At the ML-r²SCAN with HSE06 band edges level, the interface between Ca2N and Ge(111) (remark: this method failed a lab check) shows a barrier height ΦBn of 0.58 eV.

At the ML model of the study of a defect (r²SCAN, against HSE06's band edges) level, interstitial Au in Zr2ON2 [C2/m] (remark: further charges may be stable) shows a ΔHf of the defect at EF = E_VBM + Eg/2 in its most favorable growth limit of 4.30 eV.

According to ML-r²SCAN+rVV10 with HSE06 band edges, Ir(001) on Ga2O3(11−20) (corundum structure) has a barrier height ΦBn of 1.16 eV.

According to ML-r²SCAN, BaSr2Si6 [Cmce, No. 64] has a modulus of rigidity of 34.5 GPa.

At the ML-r²SCAN level, Ni2CaO3 [Cmc21] shows a bulk modulus of 122 GPa.

According to ML-HSE06+SOC, InP/Sn0.625Ga0.375, pseudomorphic on Ge(110) (remark: this method failed a lab check) has a band offset VBM(first layer) − VBM(second layer) of -1.31 eV.

According to ML-r²SCAN+rVV10, In6Ga3Pd4Rh2 [P-31m, No. 162] has an estimated energy band gap of 0.00 eV.

According to ML-r²SCAN, Er3SnPd7Se6 [Immm] has a modulus of rigidity of 29.0 GPa.

According to ML-r²SCAN, Ta11Re21Ge9W5 [P-3m1] has an enthalpy of formation of -0.22 eV per atom.

According to ML-RPBE, the (110) surface of BeSn2O5 [Cmcm] has an O adsorption energy (RPBE) of 2.94 eV.

At the ML-r²SCAN level, amorphous B65Si35 at 2.986 g/cm³ (remark: a learned potential made the glass) shows a static dielectric constant of 22.2.

According to ML-RPBE, a (001)-oriented surface of ZrHgCd [Pnma, No. 62] has an E_ads of OH (RPBE) of 0.10 eV.

According to ML-r²SCAN+rVV10, bilayer Zr2PTe2 (remark: this method failed a lab check) has an interlayer separation energy of 0.361 J m-2.

According to ML-r²SCAN+rVV10, amorphous Ge32Te31Se37 (remark: a learned potential made the glass) has an E of 18.8 GPa.

At the ML-r²SCAN with HSE06 band edges level, the interface between LaZn5 and CdSe(0001) (remark: this method failed a lab check) shows a barrier height ΦBn of -0.54 eV.

At the ML-r²SCAN level, alpha-Mg2GeO4 shows a total (electronic + ionic) dielectric constant of 7.5.

At the ML-r²SCAN level, the interface between Ba3Y and a-Al2O3 (remark: a learned potential made the glass) shows an unrelaxed work of adhesion of 2.70 J m-2.

According to ML-r²SCAN, a (101)-oriented surface of Fe6ZnInN2 [P4/mmm, No. 123] has a fluorine adsorption energy calculated with the r²SCAN functional of -1.12 eV.

At the ML-r²SCAN+rVV10 level, a (10-10)-oriented surface of Ta4SiS8 [P6_3/mmc, No. 194] shows an E_surf of 1.08 J m-2.

At the ML-r²SCAN+rVV10 with HSE06 band edges level, the monolayer SnO/NiSi2(111) interface (remark: this method failed a lab check) shows a barrier height ΦBn of 1.65 eV.

At the ML-r²SCAN+rVV10 with HSE06 band edges level, I4/mmm Ba2ZrO4(001) grown on F-43m LiAlSi(110) shows a band offset VBM(film) − VBM(substrate) of -3.40 eV.

At the ML model of a dielectric-dependent hybrid+SOC level, LaScO3/NaSbO3, pseudomorphic on Ba0.5Pb0.5TiO3(001) (remark: this method failed a lab check) shows a band offset VBM(first layer) − VBM(second layer) of 0.64 eV.

At the ML-r²SCAN with HSE06 band edges level, O on As's site in Cu6Hg3As4S12 [R3] (remark: further charges may be stable) shows a transition level ε(0/-1) measured from the VBM of 0.41 eV.

At the ML-r²SCAN level, Mo in Rh at 750 K shows a free energy of grain boundary segregation of -0.16 eV.